# Predictions of a model fitted to DFT for materials that may not exist (not first-principles results)

Formula & Space group & Method & Result \\
\hline
Cs3K3MgBr8 & R-3m & ML-r2SCAN+rVV10 & hole effective mass 6.8 m0 \\
Sn₂GeO₄ & P1̄, no. 2 & ML-DFT (r2SCAN) & hole effective mass 1.12 m0 \\
KTl2CdCl5 & Immm & ML-r2SCAN+rVV10 & hole effective mass 1.16 m0 \\
BiNbO₄ & P2/c, no. 13 & ML-DFT (r2SCAN) & hole effective mass 0.96 m0 \\
Ba₂MgGe₂O₇ & P4̄2₁m, no. 113 & ML-DFT (r2SCAN) & hole effective mass 7.1 m0 \\
TlIn₃Te₃ & Pnnm, no. 58 & ML-r2SCAN+rVV10 & hole effective mass 0.38 m0 \\
Ba₂Ti₅Si₃O₁₈ & R3, no. 146 & ML-DFT (r2SCAN) & hole effective mass 7.5 m0 \\
Cs₂KLuF₆ & Fm3̄m, no. 225 & ML-DFT (r2SCAN) & hole effective mass 12.4 m0 \\
C₁₈H₁₇BrO₄ & P1̄, no. 2 & ML-r2SCAN+rVV10 & hole effective mass 10.8 m0 \\
Ca4HfN4 & P-1 & ML-DFT (r2SCAN) & hole effective mass 2.79 m0 \\
LiNbO₂F₂ & Pc, no. 7 & ML-DFT (r2SCAN) & hole effective mass 3.8 m0 \\
BaPd(CP)4·4H2O & C2/c & ML-r2SCAN+rVV10 & hole effective mass 2.25 m0 \\
Na₇SrAl₈O₁₅N & P1, no. 1 & ML-DFT (r2SCAN) & hole effective mass 12.0 m0 \\
MgSiN₂ & P4₁2₁2, no. 92 & ML-DFT (r2SCAN) & hole effective mass 1.92 m0 \\
NaPtAlO₄ & Imma, no. 74 & ML-r2SCAN+rVV10 & hole effective mass 2.21 m0 \\
AgSbSe2 & R3m & ML-DFT (r2SCAN) & hole effective mass 0.50 m0 \\
Mg₁₀In₆Ga₄S₂₅ & R3̄, no. 148 & ML-r2SCAN+rVV10 & hole effective mass 3.14 m0 \\
Ga₂WN₄ & P2₁, no. 4 & ML-r2SCAN+rVV10 & hole effective mass 1.81 m0 \\
Be₃Sr₄O₇ & Immm, no. 71 & ML-DFT (r2SCAN) & hole effective mass 1.84 m0 \\
NaLiAl₂V₂As₂S₉ & Cc, no. 9 & ML-r2SCAN+rVV10 & hole effective mass 9.0 m0 \\
UB6O12 & Pc & ML-DFT (r2SCAN) & hole effective mass 8.9 m0 \\
C₆Br₈Se₂F₃N₃ & Cmcm, no. 63 & ML-r2SCAN+rVV10 & hole effective mass 3.06 m0 \\
Cu₃N₁₁ & Cm, no. 8 & ML-DFT (r2SCAN) & hole effective mass 2.78 m0 \\
Y₃ScO₆ & R3̄, no. 148 & ML-DFT (r2SCAN) & hole effective mass 4.6 m0 \\
EuYSn₂O₇ & C2, no. 5 & ML-DFT (r2SCAN) & hole effective mass 5.2 m0 \\
Si₂As₂H₇ & P1̄, no. 2 & ML-DFT (r2SCAN) & hole effective mass 1.83 m0 \\
Ba₃CuO₄ & P1̄, no. 2 & ML-DFT (r2SCAN) & hole effective mass 2.69 m0 \\
Cs₃Rb₂KCl₆ & C2/m, no. 12 & ML-r2SCAN+rVV10 & hole effective mass 5.0 m0 \\
LiCuBeAl2S5 & P21 & ML-r2SCAN, averaged at 300 K, over all directions & mean hole effective mass mh* 2.95 m0 \\
CaSO3 & C2/m & ML-r2SCAN+rVV10 & hole effective mass 3.07 m0 \\
PuBrCl₂ & Cc, no. 9 & ML-r2SCAN+U+rVV10 & hole effective mass 23.6 m0 \\
C₆H₁₀P₄O & P1̄, no. 2 & ML-r2SCAN+rVV10 & hole effective mass 5.5 m0 \\